Estimates for ideal, clean interfaces

| compound | method | remark | work of separation per unit area [J/m²] |
|---|---|---|---|
| body-centered cubic K (100)/tetragonal BiOBr (001) junction | ML-predicted r2SCAN+rVV10 | this method failed a lab check: work of separation | 0.6 |
| cubic MgSe (100)/rhombohedral NaHoS2 (10-14) junction | ML-predicted r2SCAN+rVV10 | - | 1 |
| tetragonal TiSb2 (110)/tetragonal SrCu2O2 (100) junction | ML-predicted r2SCAN+rVV10 | this method failed a lab check: work of separation | 1.1 |
| monoclinic Pt6Si5 (001)/NaCl-type ThP (100) junction | ML-predicted r2SCAN+rVV10 | - | 2.3 |